These calculated values have been blurred a little, so none is exact

{"formula": "m-hafnium(IV) oxide", "case": "Sn_Hf-Al_Hf", "xc": "approximate HSE06", "transition level above valence band (-1/-3) [eV]": 4.75}